Output of a DFT surrogate for materials that may not exist (not simulated directly).

Within ML-r²SCAN+rVV10 shifted to the HSE06 gap, Cs3Tl2InCl6 [C2/m] is found to have an Abbe number of 20.
Within ML-r²SCAN+rVV10 shifted to the HSE06 gap, Ba3ScBiS6 [R-3c] is found to have an Abbe number of 10.
NaCaLaF6 [P21] was studied in ML-r²SCAN shifted to the HSE06 gap, where its Abbe number equals 99.
Within ML-r²SCAN shifted to the HSE06 gap with spin–orbit coupling, Li2Sn2Ge2I5Br5 [P-1] is found to have an Abbe number of 6.0.
Ni2Se3O8 [C2/c] was studied in ML-r²SCAN+U shifted to the HSE06 gap, where its Abbe number equals 31.
Within ML-r²SCAN+U shifted to the HSE06 gap, Sr3Al2WO9 [C2/m] is found to have an Abbe number of 25.
KVO(Sb2O7) [P21/c] was studied in ML-r²SCAN shifted to the HSE06 gap, where its Abbe number equals 24.
KBi3MoS3O10 [Pnc2] was studied in ML-r²SCAN shifted to the HSE06 gap with spin–orbit coupling, where its Abbe number equals 11.
In2H8N2O7V2Y2 [P21] was studied in ML-r²SCAN+U+rVV10 shifted to the HSE06 gap, where its Abbe number equals 20.
Within ML-r²SCAN shifted to the HSE06 gap, Na3PtF7 [Cm] is found to have an Abbe number of 52.
Within ML-r²SCAN+rVV10 shifted to the HSE06 gap, AsF5 [I4/m] is found to have an Abbe number of 89.
CaGaF5 [P21/c] was studied in ML-r²SCAN shifted to the HSE06 gap, where its Abbe number equals 105.